{"formula": "magnesium indium rhodium oxide (MgInRhO4)", "sg": "P4_122", "case": "at 300 K", "xc": "ML-r²SCAN", "isotopically pure lattice thermal conductivity [W/(m K)]": 24.5}
{"formula": "AsIZn2", "sg": "Pna2_1", "case": "at 300 K", "xc": "ML-r2SCAN+rVV10", "isotopically pure lattice thermal conductivity [W/(m K)]": 0.75}
{"formula": "MgO17S4SnZr", "sg": "R3c", "case": "at 300 K", "xc": "ML-r²SCAN", "isotopically pure lattice thermal conductivity [W/(m K)]": 0.97}
{"formula": "B2SbP", "sg": "P-1", "case": "at 300 K", "xc": "ML-r²SCAN", "isotopically pure lattice thermal conductivity [W/(m K)]": 102}
{"formula": "Bi3Cu3ErPrS9", "sg": "Cm", "xc": "ML-r2SCAN+rVV10", "mean lattice thermal conductivity with one isotope of each element at 300 K by the Boltzmann equation in r2SCAN [W/(m K)]": 1.09}
{"formula": "magnesium copper nickel oxide (MgCuNiO3)", "sg": "I4_1md", "case": "at 300 K", "xc": "ML-r²SCAN", "isotopically pure lattice thermal conductivity [W/(m K)]": 19.8}
{"formula": "CuCoSnS4", "sg": "Imma", "case": "at 300 K", "xc": "ML-r²SCAN", "isotopically pure lattice thermal conductivity [W/(m K)]": 8.5}
{"formula": "Mg3Hg2Se5", "sg": "C2", "xc": "ML-r²SCAN", "mean lattice thermal conductivity with one isotope of each element at 300 K by the Boltzmann equation in r2SCAN [W/(m K)]": 1.06}
{"formula": "barium zirconium oxide (Ba2ZrO4)", "sg": "P4_2/ncm", "xc": "ML-r²SCAN", "mean lattice thermal conductivity with one isotope of each element at 300 K by the Boltzmann equation in r2SCAN [W/(m K)]": 2.22}
{"formula": "Nb2AgGeRuO8", "sg": "R3", "case": "at 300 K", "xc": "ML-r²SCAN", "isotopically pure lattice thermal conductivity [W/(m K)]": 2.56}
{"formula": "Y3Ag4AlS8", "sg": "R3m", "case": "temperature: 300", "xc": "ML-r2SCAN+rVV10", "mean lattice thermal conductivity with one isotope of each element at 300 K by the Boltzmann equation in r2SCAN [W/(m K)]": 0.61}
{"formula": "Zn5TeS4", "sg": "I-4", "case": "at 300 K", "xc": "ML-r²SCAN", "isotopically pure lattice thermal conductivity [W/(m K)]": 16.2}